Machine-learning estimates, not calculations

formula, symmetry, case, method, remark, result
diamond-cubic Ge, -, Be_Ge-Sb_Ge complex, surrogate HSE06, -, neutral-state association energy 1.51 eV
α-quartz SiO2, -, P on Si's site next to interstitial Na, estimated HSE06, shallow levels aren't counted, transition level above valence band (0/-2) 7.5 eV
zinc-blende GaP, -, complex of substitutional F on the P sublattice and a F atom at an interstitial site, surrogate HSE06, -, binding energy evaluated at mid-gap 2.39 eV
bulk hexagonal BN, -, Fe on B's site next to Ti on B's site, surrogate HSE06, shallow levels aren't counted, energy of the -1/-2 transition above the valence band top 5.3 eV
Si2N2O, Cmc21, nearest-neighbor pair of interstitial hydrogen and arsenic replacing a nitrogen atom, estimated HSE06, shallow levels aren't counted, CBM-referenced depth of ε(+1/-1) 2.79 eV
diamond cubic Si, Fd-3m, single Fe interstitial and a single Si vacancy on neighbouring sites, surrogate HSE06, -, binding energy (positive if they attract) (v_Si(-1) + Fe_i(0) → v_Si–Fe_i(-1)) 2.02 eV
ferroelectric orthorhombic HfO2, -, Na atom at an interstitial site beside a Be atom occupying a Hf site, estimated HSE06, -, equilibrium binding energy at the host's own trapped hole's level 0.9 eV
cuprite Cu2O, -, interstitially diffusing Hf with charge +4, ML-predicted r2SCAN, -, migration barrier 1.07 eV
InGaZnO4, P2/m, "Cd replacing a Ga atom paired with a vacancy on the In site, an ordered alloy", ML-predicted HSE06, -, binding energy associated with Cd_Ga(-1) + v_In(-3) → Cd_Ga–v_In(-4) -0.91 eV
hafnon (HfSiO4), -, nearest-neighbour pair of a single C interstitial and one Ge atom in place of a host Hf atom, ML-estimated HSE06, shallow levels aren't counted, location of ε(+2/0) above the valence band edge 3.41 eV
rutile GeO2, -, As on Ge's site next to Na on Ge's site, ML-predicted HSE06, -, binding energy with the Fermi level at the conduction band's bottom 1.16 eV
ZrO2, P42/nmc, "Ga interstitial carrying total charge +3, tetragonal", ML-r2SCAN, -, hopping barrier for long-range diffusion 1.97 eV